Estimates, from a fitted model

For each compound: ML-estimated transverse sound velocity [m/s]; ML-estimated thermal conductivity [W/(m K)]; ML-estimated Debye characteristic temperature [K]; ML-estimated bulk modulus B [GPa]; ML-estimated elastic modulus [GPa]
Y$_{3}$Er$_{5}$As$_{12}$Co$_{16}$ = 2873 4.22 360 129 180
cesium silver sulfide CsAg$_{5}$S$_{3}$ = 1410 0.228 160 39.2 34
CuN2 = 2673 6.8 380 70 80
W2SeO7 = 2196 2.50 280 57 79
sodium zinc copper antimonide Na$_{8}$Zn$_{17.29}$Cu$_{0.71}$Sb$_{28}$ = 1946 1.55 210 41.5 52
Mg2Si0.79Ge0.008Sn0.192Sb0.01 = 4295 3.82 510 52 100
Ti3PtC2 = 3713 20.1 510 219 280
silver bismuth lead selenide Ag$_{3}$Bi$_{3}$PbSe$_{7}$ = 1540 0.409 160 55 50
Mn$_{3}$SiTe$_{4}$ = 1752 1.47 170 31.3 43
Ta-Os-Fe compound TaOs$_{0.8}$Fe$_{0.2}$ = 2542 16.1 310 299 310
Sr3Zn2Cd4Sb6 = 1823 1.46 200 44.1 48
C1 Mn1 Zr2 [No. 194] = 3273 12.7 400 139 180
Y-Mo compound YMo$_{2}$ = 2355 24.5 290 150 120
cubic Pr-Nb-Cd compound Pr$_{4}$NbCd [F$\bar{4}$3m, #216] = 1708 2.49 160 46.4 52
ZnSiSb$_{2}$ = 2547 12.8 280 59 80
monoclinic CaK$_{4}$SO$_{6}$ [C2/c, #15] = 2701 1.22 350 42.2 49
SrV2Ni3H2O10 = 3326 2.73 470 89 120
Be-Mg compound Be$_{0.98}$Mg$_{0.02}$ = 8509 150 1300 109 280
chromium tin telluride CrSnTe$_{3}$ = 1596 1.20 180 33.2 41
hexagonal europium manganese antimonide Eu$_{2}$MnSb$_{2}$ [P6$_{3}$/mmc, #194] = 1951 1.63 200 36.6 59
Ta-Co-Bi compound TaCoBi = 2141 6.6 250 133 150
ZnAg$_{2}$GeSe$_{4}$ = 1695 0.59 200 51 47
ZrBr$_{2.852}$Cl$_{0.248}$ = 1535 0.99 150 15.9 24
indium phosphide In$_{0.79}$P$_{0.21}$ = 1746 15.2 170 45.1 52
Zn$_{3}$SiSe$_{4}$S = 2368 1.87 270 52 69